crystal  theory  remark  energy of formation per atom [eV per atom]
non-crystalline Al15.3Si13.8La8.2O62.8  ML-r2SCAN  a learned potential made the glass  -3.21
non-crystalline Si25.9Mg15.2O42.4N16.5  ML-r2SCAN  a learned potential made the glass  -2.35
amorphous Y43Sb19Se38  ML-r²SCAN+D3  a learned potential made the glass  -1.44
amorphous La57Sb43 oxynitride with 27% N  ML-r2SCAN  a learned potential made the glass  -2.24
non-crystalline Si24.2Mg12.7Ti1.5O56N5.5  ML-r2SCAN  a learned potential made the glass  -2.74
amorphous As75Sr25 oxide  ML-r2SCAN  a learned potential made the glass  -2.14
non-crystalline Si24.6La10.5O64.9  ML-r2SCAN  a learned potential made the glass  -3.17
non-crystalline Al20.1Si14.1Y3O62.8  ML-r2SCAN  a learned potential made the glass  -3.09